# Predictions of a model fitted to DFT for real and hypothetical materials (not simulated directly)

With ML-r²SCAN+rVV10, we obtain for Ba2STe (P4/nmm) (at 300 K) a median velocity of the phonons responsible for heat conduction of 1.69 km s⁻¹.